Estimated by a model fitted to DFT

{"formula": "NiAl(110) deposited on VS₄(010)", "xc": "estimated r2SCAN+rVV10", "remark": "this method failed a lab check: work of separation", "separation work [J/m^2]": 0.96}
{"formula": "Co₂MnGe(110) deposited on Sr₂Nb₅O₉(001)", "xc": "estimated r2SCAN+rVV10", "separation work [J/m^2]": 1.79}
{"formula": "TaAs₂(201̄) deposited on NaF(100)", "xc": "estimated r2SCAN+rVV10", "remark": "this method failed a lab check: work of separation", "separation work [J/m^2]": 0.31}
{"formula": "V₂B₃(111) deposited on Ti(101̄0)", "xc": "estimated r2SCAN+rVV10", "separation work [J/m^2]": 5.21}
{"formula": "α-W(110) deposited on Lu₂SiO₅(201̄)", "xc": "estimated r2SCAN+rVV10", "remark": "this method failed a lab check: work of separation", "separation work [J/m^2]": 1.8}
{"formula": "W₂C(111) deposited on Mo₃Si(100)", "xc": "estimated r2SCAN+rVV10", "separation work [J/m^2]": 4.85}
{"formula": "Fm-3m Ag(111) on I-42d MgSiAs2(001)", "xc": "estimated r2SCAN+rVV10", "remark": "this method failed a lab check: work of separation", "separation work [J/m^2]": 1.23}
{"formula": "P63/mmc NiSb(0001) on F-43m ZnS(110)", "xc": "estimated r2SCAN+rVV10", "remark": "this method failed a lab check: work of separation", "separation work [J/m^2]": 1.46}
{"formula": "ScNi₂(111) deposited on LiOH(001)", "xc": "estimated r2SCAN+rVV10", "remark": "this method failed a lab check: work of separation", "separation work [J/m^2]": 1.32}
{"formula": "Sb₂Se₃(101) deposited on AlAs(110)", "xc": "estimated r2SCAN+rVV10", "separation work [J/m^2]": 0.76}
{"formula": "BaSe₃(101) deposited on rhombohedral InSe(0001)", "xc": "estimated r2SCAN+rVV10", "separation work [J/m^2]": 0.29}
{"formula": "ZrGe(110) deposited on LaRh₂(100)", "xc": "estimated r2SCAN+rVV10", "separation work [J/m^2]": 2.93}
{"formula": "RuAl(110)/B-terminated ScB₂(112̄1) (aluminium diboride structure)", "xc": "estimated r2SCAN+rVV10", "remark": "this method has passed no lab check, and failed one on pairs that react", "ideal work of separation (W_sep) [J/m^2]": 4.19}
{"formula": "GaSb(110) deposited on ZnRh₂O₄(110)", "xc": "estimated r2SCAN+rVV10", "separation work [J/m^2]": 2.12}
{"formula": "Be(0001)/Re-terminated ReB₂(0001) (rhenium diboride structure)", "xc": "estimated r2SCAN+rVV10", "remark": "this method has passed no lab check, and failed one on pairs that react", "ideal work of separation (W_sep) [J/m^2]": 4.99}
{"formula": "Ir₄Si₅(101̄) deposited on GaS(0001)", "xc": "estimated r2SCAN+rVV10", "remark": "this method failed a lab check: work of separation", "separation work [J/m^2]": 0.62}
{"formula": "Ir(111)/TiSi₂(111) (C49 structure)", "xc": "estimated r2SCAN+rVV10", "remark": "this method has passed no lab check, and failed one on pairs that react", "ideal work of separation (W_sep) [J/m^2]": 4.2}
{"formula": "MnPd(110) deposited on Mo₃Ga(110)", "xc": "estimated r2SCAN+rVV10", "separation work [J/m^2]": 4}
{"formula": "P-6m2 MoP(10-10) on P42/ncm AuI(001)", "xc": "estimated r2SCAN+rVV10", "remark": "this method failed a lab check: work of separation", "separation work [J/m^2]": 0.42}
{"formula": "Re(101̄0) deposited on TmIn₃(110)", "xc": "estimated r2SCAN+rVV10", "separation work [J/m^2]": 3.24}
{"formula": "R-3m Bi3Se4(0001) on Fm-3m LaMg3(100)", "xc": "estimated r2SCAN+rVV10", "separation work [J/m^2]": 2.37}
{"formula": "Sn(100) on Sr-ended SrHfO3(010) (orthorhombic perovskite structure)", "xc": "estimated r2SCAN+rVV10", "remark": "this method failed a lab check: a work of adhesion's change between two substrates", "ideal work of separation (W_sep) [J/m^2]": 0.71}
{"formula": "Ni₂Si(101) deposited on KSmS₂(0001)", "xc": "estimated r2SCAN+rVV10", "remark": "this method failed a lab check: work of separation", "separation work [J/m^2]": 0.42}
{"formula": "ZrSi₂(010) deposited on BaTe₂(100)", "xc": "estimated r2SCAN+rVV10", "remark": "this method failed a lab check: work of separation", "separation work [J/m^2]": 1.75}
{"formula": "Be(0001)/ZrO₂(100) (polar orthorhombic hafnia structure)", "xc": "estimated r2SCAN+rVV10", "remark": "this method failed a lab check: a work of adhesion's change between two substrates", "ideal work of separation (W_sep) [J/m^2]": 1.4}
{"formula": "AcOCl(001) deposited on GaSb(100)", "xc": "estimated r2SCAN+rVV10", "separation work [J/m^2]": 0.53}
{"formula": "Co₂MnSi(211) deposited on TbMg(100)", "xc": "estimated r2SCAN+rVV10", "separation work [J/m^2]": 3.32}
{"formula": "P2/c ScTaO4(010) on P63mc BeO(10-10)", "xc": "estimated r2SCAN+rVV10", "separation work [J/m^2]": 0.98}
{"formula": "P63/mmc Zr3Al3C5(0001) on I-42m Zr3GeO8(101)", "xc": "estimated r2SCAN+rVV10", "remark": "this method failed a lab check: work of separation", "separation work [J/m^2]": 2.55}
{"formula": "V₃Ge(110) deposited on cubic ZnS(110)", "xc": "estimated r2SCAN+rVV10", "remark": "this method failed a lab check: work of separation", "separation work [J/m^2]": 2.61}
{"formula": "PdCu₃(100) deposited on Sb₂Te(0001)", "xc": "estimated r2SCAN+rVV10", "separation work [J/m^2]": 1.65}
{"formula": "I-42d CdGeAs2(101) on Pnnm RuSb2(010)", "xc": "estimated r2SCAN+rVV10", "separation work [J/m^2]": 1.04}